Surrogate-model predictions

With ML-predicted r2SCAN+rVV10, we obtain for P-6m2 WN(0001) on P6/mmm YCu5(11-21) a work of separation of 4.45 J m⁻².
With ML-predicted r2SCAN+rVV10, we obtain for Pm-3m RuAl(111) on Fd-3m YNi2(111) a work of separation of 3.91 J m⁻².
Calculations on IrO2 (110) [P42/mnm]/YB4 (001) [P4/mbm] with ML-predicted r2SCAN+rVV10 yield a work of separation of 4.86 J m⁻².
Calculations on TiSi2 (010) [Fddd]/ZrB2 (10-11) [P6/mmm] with ML-predicted r2SCAN+rVV10 yield a work of separation of 2.89 J m⁻².
Calculations on Os (10-11) [P63/mmc]/YCu5 (10-10) [P6/mmm] with ML-predicted r2SCAN+rVV10 yield a work of separation of 4.25 J m⁻².
With ML-predicted r2SCAN+rVV10, we obtain for Fm-3m YB12(110) on Pm-3m YbHg(100) a work of separation of 3.19 J m⁻².
Calculations on Ti2AlN (0001) [P63/mmc]/Sr3BiN (100) [Pm-3m] with ML-predicted r2SCAN+rVV10 (remark: this method failed a lab check: work of separation) yield a work of separation of 1.96 J m⁻².
Calculations on CuGaSe2 (101) [I-42d]/SiSe2 (010) [Ibam] with ML-predicted r2SCAN+rVV10 yield a work of separation of 0.37 J m⁻².